Estimates from a network trained on simulations for possibly hypothetical materials (not calculations):

crystal, functional, remark, unrelaxed interfacial separation energy per unit area [J m⁻²]
Mo3Si on amorphous HfO2, ML-r2SCAN, a learned potential made the glass, 2.20
a-ZrO₂ with a Ta₃Ir metal gate, ML-r2SCAN, a learned potential made the glass, 3.69
"a-Al₂O₃ with a largely disordered MgSr metal gate, with 4.5 interfacial O atoms per nm²", ML-r2SCAN, a learned potential made the glass, 2.72
"a-ZrO₂ with a crystalline Mo₃Tl metal gate, with 7 interfacial O atoms per nm²", ML-r2SCAN, a learned potential made the glass, 2.42